Properties predicted by machine learning (not simulated directly):

formula & space group & method & remark & result \\
\hline
Ca2CuGe6 & Amm2, no. 38 & ML-r2SCAN meta-GGA & - & ρ 5.16 g/cm^3 \\
interface between Cu(001) and fluorite-structured CaF2(110) & - & ML-r2SCAN+rVV10 & this method failed a lab check & work of adhesion (capped at twice the metal surface energy) 0.54 J m-2 \\